Surrogate-model predictions for possibly hypothetical materials (not first-principles results).

Within an ML model of the study of adsorption in HSE06+D4 (starting from r2SCAN's structures), the (10-1) surface of monoclinic AlNi3Li2O6 in C2 is found to have a S* adsorption energy ΔE_ads (hybrid DFT, HSE06+D4) of 0.3 eV.